Surrogate-model predictions

{"compound": "Cu3Ge(100)/TiB2(0001) interface", "method": "ML-r2SCAN+rVV10", "ideal work of separation [J m⁻²]": 4.31}
{"compound": "MgAu(100)/HfIr3(110) interface", "method": "ML-r2SCAN+rVV10", "ideal work of separation [J m⁻²]": 3.64}
{"compound": "R32 Ni3S2(10-11) on P63/mmc MoS2(0001)", "method": "ML-r2SCAN+rVV10", "remark": "this method failed a lab check: work of separation", "ideal work of separation [J m⁻²]": 0.51}
{"compound": "P-3m1 CaI2(0001) on R-3m RbTmO2(0001)", "method": "ML-r2SCAN+rVV10", "ideal work of separation [J m⁻²]": 0.16}
{"compound": "YSi(010)/NiSb(10-11) interface", "method": "ML-r2SCAN+rVV10", "ideal work of separation [J m⁻²]": 3.2}
{"compound": "body-centered cubic W(110)/Ca3SiO(100) interface", "method": "ML-r2SCAN+rVV10", "remark": "this method failed a lab check: work of separation", "ideal work of separation [J m⁻²]": 1.31}
{"compound": "Sn(100) on ZrSi(111) (FeB structure)", "method": "ML-r2SCAN+rVV10", "remark": "this method has passed no lab check, and failed one on pairs that react", "ideal work of separation [J m⁻²]": 1.64}
{"compound": "C2/m CoGe(001) on P4mm PbTiO3(100)", "method": "ML-r2SCAN+rVV10", "remark": "this method failed a lab check: work of separation", "ideal work of separation [J m⁻²]": 1.9}
{"compound": "t-ZrO2(100)/Ge2Sb2Te5(0001) interface", "method": "ML-r2SCAN+rVV10", "ideal work of separation [J m⁻²]": 0.47}
{"compound": "Fm-3m TbAs(100) on R-3m Pt2Te3(0001)", "method": "ML-r2SCAN+rVV10", "ideal work of separation [J m⁻²]": 0.52}
{"compound": "CuGaS2(101)/InGaP2(112) [zincblende (110)] interface", "method": "ML-r2SCAN+rVV10", "ideal work of separation [J m⁻²]": 0.97}
{"compound": "AcH2(110)/TiS3(001) interface", "method": "ML-r2SCAN+rVV10", "remark": "this method failed a lab check: work of separation", "ideal work of separation [J m⁻²]": 1.77}
{"compound": "MnPt(101)/Ti3Al(10-10) interface", "method": "ML-r2SCAN+rVV10", "ideal work of separation [J m⁻²]": 4.23}
{"compound": "ZrW2(110)/Cr(110) interface", "method": "ML-r2SCAN+rVV10", "ideal work of separation [J m⁻²]": 4.61}
{"compound": "LaNi2(110)/Mn2Au(001) interface", "method": "ML-r2SCAN+rVV10", "ideal work of separation [J m⁻²]": 2.96}
{"compound": "TaNi3(010)/Co2Al9(001) interface", "method": "ML-r2SCAN+rVV10", "ideal work of separation [J m⁻²]": 4.73}